Learned estimates of DFT results for possibly hypothetical materials:

P63/mmc Nb4AlC3(0001)/Cmme Pb2OClF(010) interface | ML-r²SCAN+rVV10 | potential step due to the interface dipole: 0.0 eV
F-43m BeS(110)/Fm-3m SrS(100) interface | ML-r²SCAN+rVV10 | potential step due to the interface dipole: 1.4 eV